These calculated values have been blurred a little, so none is exact

Q: What does approximate HSE06 give for substitutional F on the O site paired with Ca occupying one Hf site at nearest-neighbour distance in monoclinic HfO2?
A: The binding energy of the pair in charge state -1 is 1.48 eV.